Surrogate-model predictions

1. rutile-type GeO₂ (100)/Pd (001) interface: ML-r2SCAN+rVV10 (remark: this method failed a lab check: a work of adhesion's change between two substrates) ideal work of separation (W_sep) 0.79 J/m2
2. C2/m BiS2(10-1) on I4/mmm Ba2ZrO4(001): ML-r2SCAN+rVV10 separation work 0.86 J/m2
3. CaAg (001) (Cmcm)/HoHg (100) (Pm3̄m) interface: ML-r2SCAN+rVV10 separation work 1.88 J/m2
4. PdHg (101) (P4/mmm)/LaCuOS (101) (P4/nmm) interface: ML-r2SCAN+rVV10 (remark: this method failed a lab check: work of separation) separation work 0.92 J/m2
5. Al-terminated Ti₂AlN (0001)/Y (0001) interface: ML-r2SCAN+rVV10 (remark: this method has passed no lab check, and failed one on pairs that react) ideal work of separation (W_sep) 2.78 J/m2
6. Fm-3m Pt(100) on Fm-3m KI(100): ML-r2SCAN+rVV10 (remark: this method failed a lab check: work of separation) separation work 0.79 J/m2
7. YRh₂ (111) (Fd3̄m)/ScCl₃ (0001) (R3̄) interface: ML-r2SCAN+rVV10 (remark: this method failed a lab check: work of separation) separation work 0.87 J/m2
8. ZrGe (010) (Pnma)/CuAu (101) (P4/mmm) interface: ML-r2SCAN+rVV10 separation work 2.54 J/m2
9. Ir (111) (Fm3̄m)/B₆As (0001) (R3̄m) interface: ML-r2SCAN+rVV10 (remark: this method failed a lab check: work of separation) separation work 3.98 J/m2
10. MoC (101̄0) (P6̄m2)/TeO₂ (100) (P4₁2₁2) interface: ML-r2SCAN+rVV10 (remark: this method failed a lab check: work of separation) separation work 0.35 J/m2
11. Ir₃Ge₇ (100) (Im3̄m)/Ni₃Sn₄ (001) (C2/m) interface: ML-r2SCAN+rVV10 separation work 2.11 J/m2
12. F-43m ScAuSn(110) on P4mm BaTiO3(110): ML-r2SCAN+rVV10 separation work 1.62 J/m2
13. Sn (100) (I4₁/amd)/TaB (001) (Cmcm) interface: ML-r2SCAN+rVV10 separation work 2.67 J/m2
14. P63/mmc MnBi(10-10) on Fm-3m Rh(111): ML-r2SCAN+rVV10 separation work 2.88 J/m2
15. P3121 GaAsO4(0001) on R-3m Ba3P2O8(0001): ML-r2SCAN+rVV10 separation work 1.17 J/m2
16. InSe (0001) (P6₃/mmc)/CuI (101̄0) (P6₃mc) interface: ML-r2SCAN+rVV10 separation work 0.29 J/m2
17. P21/m Pt6Si5(001) on P-421m AgYTe2(100): ML-r2SCAN+rVV10 (remark: this method failed a lab check: work of separation) separation work 1.33 J/m2
18. HfN (100) (Fm3̄m)/Sb (0001) (R3̄m) interface: ML-r2SCAN+rVV10 separation work 1.07 J/m2
19. YB₄ (100) (P4/mbm)/Na (110) (Im3̄m) interface: ML-r2SCAN+rVV10 separation work 1.4 J/m2
20. Mo (110) (Im3̄m)/Bi₂OS₂ (001) (P4/nmm) interface: ML-r2SCAN+rVV10 (remark: this method failed a lab check: work of separation) separation work 2.56 J/m2
21. MoC (101̄0) (P6̄m2)/Li₂Se (111) (Fm3̄m) interface: ML-r2SCAN+rVV10 (remark: this method failed a lab check: work of separation) separation work 0.64 J/m2
22. rutile-type GeO₂ (101)/Cr (110) interface: ML-r2SCAN+rVV10 (remark: this method failed a lab check: a work of adhesion's change between two substrates) ideal work of separation (W_sep) 3.53 J/m2
23. Pt₃Si (101̄) (C2/m)/MnGa (001) (P4/mmm) interface: ML-r2SCAN+rVV10 separation work 4.04 J/m2
24. LiTaO₃ (112̄0)/CuPd (110) interface: ML-r2SCAN+rVV10 (remark: this method failed a lab check: a work of adhesion's change between two substrates) ideal work of separation (W_sep) 1 J/m2
25. Fm-3m HoTe(100) on P63/mmc NiSb(10-11): ML-r2SCAN+rVV10 separation work 1.75 J/m2
26. La₂Si₂O₇ (001) (P2₁/c)/SiSe₂ (110) (Ibam) interface: ML-r2SCAN+rVV10 separation work 0.31 J/m2
27. R-3m LiPb(10-11) on P-6m2 TaN(10-10): ML-r2SCAN+rVV10 separation work 1.51 J/m2
28. Fe₃C (110) (Pnma)/Ir₃Si (101) (I4/mcm) interface: ML-r2SCAN+rVV10 separation work 4.63 J/m2
29. Ta₄AlC₃ (0001) (P6₃/mmc)/CuAu₃ (111) (Pm3̄m) interface: ML-r2SCAN+rVV10 separation work 3.92 J/m2
30. Sc₂C (011̄1) (P3̄m1)/SrO (100) (Fm3̄m) interface: ML-r2SCAN+rVV10 (remark: this method failed a lab check: work of separation) separation work 0.86 J/m2
31. WSi₂ (101) (I4/mmm)/YGa₂ (0001) (P6/mmm) interface: ML-r2SCAN+rVV10 separation work 3.01 J/m2
32. Amm2 KNbO3(100) on Pbam Bi2Al4O9(001): ML-r2SCAN+rVV10 separation work 0.46 J/m2